Surrogate-model predictions

Sn(101)/RbLaO₂(0001) interface by estimated r²SCAN+rVV10 (remark: this method failed a lab check: work of separation) => W_sep 0.3 J/m2
MoC(10-10)/RbTbS₂(10-14) interface by estimated r²SCAN+rVV10 (remark: this method failed a lab check: work of separation) => W_sep 1 J/m2
YH₂(110)/Re(10-10) interface by estimated r²SCAN+rVV10 => W_sep 2.5 J/m2
Ce(111) bonded to PtSi(111) by estimated r²SCAN+rVV10 (remark: this method has passed no lab check, and failed one on pairs that react) => W_sep 3.2 J/m2
Cmce CoGe2(111) on Fm-3m Li2Te(111) by estimated r²SCAN+rVV10 (remark: this method failed a lab check: work of separation) => W_sep 0.4 J/m2
TaSb₂(10-1)/LaGaO₃(110) interface by estimated r²SCAN+rVV10 (remark: this method failed a lab check: work of separation) => W_sep 0.7 J/m2
LaZn(110)/Cs₂PtCl₆(110) interface by estimated r²SCAN+rVV10 (remark: this method failed a lab check: work of separation) => W_sep 1.5 J/m2
Ti₃B₄(001)/CaTi₂O₄(010) interface by estimated r²SCAN+rVV10 => W_sep 3.4 J/m2